Estimated by a model fitted to DFT

When TaN(10-10) [P-62m]/fcc Ag(110) is calculated with ML-predicted r2SCAN+rVV10, the interface separation energy is 2.6 J/m2.